According to ML-r2SCAN+rVV10, the cesium tin telluride Cs<sub>2</sub>SnTe<sub>4</sub> (C2/c, #15) has an energy offset between the first and second valence bands of 0.004 eV. At the ML-r2SCAN+rVV10 shifted to the HSE06 gap level, the cesium rubidium neptunium sulfide CsRbNpS<sub>3</sub> (C2/c, #15) shows a long-wavelength birefringence of 0.216. According to ML-r2SCAN+U, the cesium strontium nickel fluoride Cs<sub>4</sub>SrNi<sub>3</sub>F<sub>12</sub> (R-3m, #166) has a conduction-band effective mass parallel to the ab plane of 20.2 m0. According to ML-r²SCAN, Cs<sub>2</sub>LuO<sub>16</sub>W<sub>4</sub>Y (C2/m, #12) (300 K) has a κ<sub>lat</sub> of 1.50 W/mK.